Estimates for ideal, clean interfaces

Within surrogate r²SCAN+rVV10, Pm-3m Ni3Ge(110) on Fm-3m LaH2(111) is found to have a work of separation of 3.09 J/m^2. Ru(0001) on Ta3N5(110) (pseudobrookite structure) was studied in surrogate r²SCAN+rVV10 (remark: this method failed its lab check), where its work of separation equals 2.31 J/m^2. Within surrogate r²SCAN+rVV10, the cubic LiZn(111)/hexagonal WS2(0001) interface (remark: this method failed a lab check: work of separation) is found to have a work of separation of 0.74 J/m^2. Within surrogate r²SCAN+rVV10, P21/m MoTe2(001) on I4/mmm Th2N2Te(101) (remark: this method failed a lab check: work of separation) is found to have a work of separation of 0.57 J/m^2. the orthorhombic Pd3B(010)/Fe2P-type Pd2Si(0001) interface was studied in surrogate r²SCAN+rVV10, where its work of separation equals 2.99 J/m^2. the CrB-type TaB(010)/tetragonal PdHg(101) interface was studied in surrogate r²SCAN+rVV10, where its work of separation equals 3.67 J/m^2. Within surrogate r²SCAN+rVV10, Ti-ended Ti2AlC(0001) covered by Co(0001) (remark: this method has passed no lab check, and failed one on pairs that react) is found to have a work of separation of 4.83 J/m^2. the D03 LaMg3(110)/cubic LiCl(100) interface was studied in surrogate r²SCAN+rVV10 (remark: this method failed a lab check: work of separation), where its work of separation equals 0.3 J/m^2.